Surrogate-model predictions

- ScF$_{3}$(110) (Pm-3m) on a MgTe$_{2}$(110) (Pa-3) substrate: ML-r²SCAN+rVV10 work of separation 0.9 J/m²
- Pm-3m ScPd3(100) on I-4 Cu2ZnSnS4(100): ML-r²SCAN+rVV10 (remark: this method failed a lab check: work of separation) work of separation 2.3 J/m²
- Fd-3m Lu2Sn2O7(110) on Ama2 Sr2GeSe4(100): ML-r²SCAN+rVV10 work of separation 1.1 J/m²
- NbTe$_{4}$(100) (P4/mcc) on a Co(0001) (P6$_{3}$/mmc) substrate: ML-r²SCAN+rVV10 work of separation 1.4 J/m²
- Ac(100) (Fm-3m) on a TmIn$_{3}$(100) (Pm-3m) substrate: ML-r²SCAN+rVV10 work of separation 1.9 J/m²
- LaSeF(0001) (P6$_{3}$/mmc) on a CuGaO$_{2}$(01-12) (R-3m) substrate: ML-r²SCAN+rVV10 work of separation 0.7 J/m²
- Ti$_{5}$Al$_{2}$C$_{3}$(0001) (R-3m) on an ErMg(100) (Pm-3m) substrate: ML-r²SCAN+rVV10 work of separation 3 J/m²
- CaSe(100) (Fm-3m) on a SrAgP(10-10) (P6$_{3}$/mmc) substrate: ML-r²SCAN+rVV10 work of separation 0.7 J/m²
- TiAl(110) (P4/mmm) on a LuMg(110) (Pm-3m) substrate: ML-r²SCAN+rVV10 work of separation 2.4 J/m²
- Sr(0001) (P6$_{3}$/mmc) on a TiAl$_{3}$(101) (I4/mmm) substrate: ML-r²SCAN+rVV10 work of separation 1.9 J/m²
- P-4m2 CdZnTe2(001) [zincblende (100)] on Fm-3m Li3Sb(100): ML-r²SCAN+rVV10 work of separation 1.5 J/m²
- Ta$_{2}$C(0001) (P-3m1) on a BeTe(111)B (F-43m) substrate: ML-r²SCAN+rVV10 (remark: this method failed a lab check: work of separation) work of separation 2.1 J/m²
- SrHg(111) (Pm-3m) on an YOF(0001) (R-3m) substrate: ML-r²SCAN+rVV10 (remark: this method failed a lab check: work of separation) work of separation 0.6 J/m²
- SrO$_{2}$(001) (I4/mmm) on a PtP$_{2}$(100) (Pa-3) substrate: ML-r²SCAN+rVV10 work of separation 1.7 J/m²
- I4/mmm Pa(101) on Fm-3m SrF2(111): ML-r²SCAN+rVV10 (remark: this method failed a lab check: work of separation) work of separation 0.9 J/m²
- Pm(0001) (P6$_{3}$/mmc) on a KHgF$_{3}$(110) (Pm-3m) substrate: ML-r²SCAN+rVV10 (remark: this method failed a lab check: work of separation) work of separation 4.1 J/m²
- AgMg(110) bonded to rock salt-structured LiF(001): ML-r²SCAN+rVV10 (remark: this method failed a lab check: a work of adhesion's change between two substrates) work of separation 0.5 J/m²
- Ti$_{2}$InN(10-10) (P6$_{3}$/mmc) on a TaB(010) (Cmcm) substrate: ML-r²SCAN+rVV10 work of separation 2.7 J/m²
- VN(100) (Fm-3m) on a ThRh$_{3}$(100) (Pm-3m) substrate: ML-r²SCAN+rVV10 work of separation 3.6 J/m²
- P63/mmc Mg(10-10) on Fm-3m ScAs(100): ML-r²SCAN+rVV10 work of separation 1.1 J/m²
- Pnnm NiSb2(010) on Fm-3m NiSi2(110): ML-r²SCAN+rVV10 work of separation 1.5 J/m²
- TaO$_{2}$(100) (P4$_{2}$/mnm) on a TaSb$_{2}$(001) (C2/m) substrate: ML-r²SCAN+rVV10 work of separation 2.1 J/m²
- TaTe$_{4}$(100) (P4/mcc) on a Ca$_{4}$Sb$_{2}$O(001) (I4/mmm) substrate: ML-r²SCAN+rVV10 (remark: this method failed a lab check: work of separation) work of separation 0.4 J/m²
- Pnma CaTiO3(001) on Fm-3m K2S(110): ML-r²SCAN+rVV10 work of separation 0.8 J/m²
- Pnnm RuSb2(101) on Pm-3m Mg3NF3(100): ML-r²SCAN+rVV10 work of separation 0.8 J/m²
- I4/mcm Ta2Ni(101) on I4/mmm ZrAl3(001): ML-r²SCAN+rVV10 work of separation 4 J/m²
- ThNi$_{2}$(10-10) (P6/mmm) on a MnSb(10-10) (P6$_{3}$/mmc) substrate: ML-r²SCAN+rVV10 work of separation 3 J/m²
- TmTl(100) (Pm-3m) on an Al(111) (Fm-3m) substrate: ML-r²SCAN+rVV10 work of separation 2.3 J/m²
- Sb(01-15) (R-3m) on a KNdS$_{2}$(0001) (R-3m) substrate: ML-r²SCAN+rVV10 (remark: this method failed a lab check: work of separation) work of separation 0.3 J/m²
- P63/mmc NiAs(10-10) on Im-3m Na(100): ML-r²SCAN+rVV10 work of separation 1.5 J/m²
- ScAl$_{3}$(100) (Pm-3m) on a FePt(100) (P4/mmm) substrate: ML-r²SCAN+rVV10 work of separation 4.1 J/m²
- Al(001) on Ta2O5(111) (B-type pentoxide structure): ML-r²SCAN+rVV10 (remark: this method failed a lab check: a work of adhesion's change between two substrates) work of separation 1 J/m²